Estimated by a model fitted to DFT

| crystal | symmetry | case | functional | remark | result |
|---|---|---|---|---|---|
| hexagonal lanthanum(III) oxide | - | Liᵢ-Nᵢ complex | ML-estimated HSE06 | shallow levels aren't counted | transition level below conduction band (+3/+2) 3.53 eV |
| diamond-cubic Ge | Fd-3m | Mg on Ge's site next to interstitial O | surrogate HSE06 | shallow levels aren't counted | transition level below conduction band (0/-2) 0.65 eV |
| bixbyite yttrium(III) oxide | - | Li_Y-Mo_Y complex | ML-predicted HSE06 | shallow levels aren't counted | transition level below conduction band (+2/+1) 5.05 eV |
| zinc-blende ZnS | F-43m | interstitial Cu next to interstitial H | surrogate HSE06 | shallow levels aren't counted | transition level below conduction band (+2/0) 1.87 eV |
| ordered Hf₀.₅Zr₀.₅O₂ | Pc | Ca_Hf-Hf_O complex, ordered mixed crystal | ML-estimated HSE06 | shallow levels aren't counted | transition level below conduction band (0/-1) 1.46 eV |
| rhombohedral lanthanum aluminum oxide | R-3c | Hf_La-P_O complex | surrogate HSE06 | shallow levels aren't counted | transition level below conduction band (+8/+6) 4.62 eV |
| beta-gallia | - | Ge_Ga-P_O complex | ML-predicted HSE06 | shallow levels aren't counted | transition level below conduction band (+2/0) 2.12 eV |
| θ-Al2O3 | C2/m | Sn on Al's site next to Te on O's site | ML-estimated HSE06 | shallow levels aren't counted | transition level below conduction band (+2/+1) 5.55 eV |